# Values estimated by a neural network for possibly hypothetical materials

amorphous InZnGaOx (In:Zn:Ga = 79:13:8) was studied in ML-r²SCAN (remark: a learned potential made the glass), where its static dielectric constant equals 15.5.